Machine-learning estimates for real and hypothetical materials (not calculations):

At the ML-r2SCAN level, Sr3As2S6 (P21/c) (remark: without LO-TO splitting) shows a maximum zone-center phonon frequency (no LO-TO splitting) of 387 1/cm.

At the ML-HSE06 + spin-orbit coupling level, the In0.9375Al0.0625As0.875Sb0.125/AlxGa1−xSb (x = 0.4375) heterojunction, (001) orientation, at the in-plane lattice constant of GaSb (remark: this method failed a lab check) shows a barrier height for holes going from In0.9375Al0.0625As0.875Sb0.125 to Al0.4375Ga0.5625Sb of -0.31 eV.